Approximate values from a learned model (not first-principles results):

crystal & symmetry & case & theory & remark & result \\
\hline
orthorhombic KNd$_2$AgS$_4$ & Cmcm, No. 63 & - & ML-r2SCAN+rVV10 & - & shear modulus 26.1 GPa \\
amorphous Fe57P16B27 & - & - & ML-DFT (r2SCAN) & a learned potential made the glass & density 6.55 g/cm³ \\
Ra2Sr2Cd3CuCl6O6 & R-3m & - & ML-hybrid DFT (HSE06) & - & predicted band gap 0.66 eV \\
cubic Ge(111)/hexagonal BeO(10$\bar{1}$0) heterojunction & - & - & ML-r2SCAN+rVV10 with HSE06 band edges & - & valence offset (film less substrate) 4.48 eV \\
single-layer ZrSe$_3$ contacted by In(101) & - & - & ML-r2SCAN+rVV10 & - & unrelaxed work of separation 0.85 J/m² \\
tetragonal Ca$_{15}$Zn$_7$Mo$_7$WN$_{30}$ & I$\bar{4}$2m, No. 121 & - & ML-DFT (r2SCAN) & - & electronic permittivity 6.38 \\
a-Ti$_{0.8}$Ge$_{0.2}$O$_2$/GaN heterojunction & - & - & ML-r2SCAN with hybrid band edges & a learned potential made the glass; this method failed a lab check & electron barrier 0.91 eV \\
P-3m1 Ag2F(10-10) on R-3m CuFeO2(01-12) & - & - & ML-r2SCAN+rVV10 with HSE06 band edges & this method failed a lab check & electron barrier 1.03 eV \\
Mo3Re on amorphous ZrO2 & - & - & ML-DFT (r2SCAN) & a learned potential made the glass & unrelaxed work of separation 2.99 J/m² \\
BiCuO2 & P21/m & Sn on Bi's site & ML-hybrid DFT (HSE06) & further charges may be stable & transition level above valence band (+1/0) 1.17 eV \\
C12H13NO3S & P21 & - & ML-r2SCAN and r2SCAN+rVV10 & - & static permittivity 3.70 \\
CaAl2SiO3N2 & P212121 & (100) surface, from the bulk band edges & ML-hybrid DFT (HSE06) & - & ionization potential 5.95 eV \\
monoclinic PtNbO$_4$ (001) surface & P2$_1$/c, No. 14 & - & ML-DFT (r2SCAN) & - & surface energy 0.98 J/m² \\
AgBi3Te5 & C2/m & (11-1) surface & ML-DFT (r2SCAN) & - & ionization potential 4.91 eV \\
cubic Tl$_3$SbSe$_4$ & I$\bar{4}$3m, No. 217 & - & ML-r2SCAN and r2SCAN+rVV10 & - & static permittivity 23.6 \\
monoclinic MgTl$_2$O$_4$ (100) surface & P2$_1$, No. 4 & from the bulk band edges & ML-r2SCAN+U & - & ionization potential 6.54 eV \\
orthorhombic MgHg$_4$Te$_5$ & Aea2, No. 41 & - & ML-HSEsol & - & predicted band gap 0.46 eV \\
monoclinic Be$_2$Ge$_2$As$_3$P & C2, No. 5 & Ge_As–As_Ge double antisite, charge: 0 & ML-DFT (r2SCAN) & - & energy to exchange two nearby atoms 0.87 eV \\
orthorhombic TiSi(001) on top of hexagonal Sr$_3$GaN$_3$(0001) & - & - & ML-r2SCAN+rVV10 & this method failed a lab check & work of separation 1.90 J/m² \\
BaBiSb & P21/m & - & ML-r2SCAN+rVV10 & - & predicted band gap 0.00 eV \\
monolayer SnO on Pd(111) & - & - & ML-r2SCAN+rVV10 with HSE06 band edges & this method failed a lab check & electron barrier 1.89 eV \\
tetragonal BaSm$_2$PtO$_5$ & P4/mbm, No. 127 & Cl-for-O substitution (Cl$_\text{O}$), defect formation energy minimized over growth conditions & ML-r2SCAN with HSE06 band edges & further charges may be stable & formation energy with Fermi level in mid gap 2.87 eV \\
junction between InAlP (In content 87.5%) and In$_{0.3125}$Al$_{0.6875}$As$_{0.5625}$Sb$_{0.4375}$, pseudomorphic on AlSb(001) & - & - & ML-HSE06 + SOC & this method failed a lab check & hole barrier from the first layer into the second -0.32 eV \\
orthorhombic La$_2$GeB$_2$O$_8$ & Pbcn, No. 60 & - & ML-DFT (r2SCAN) & - & hole mass 6.0 m_e \\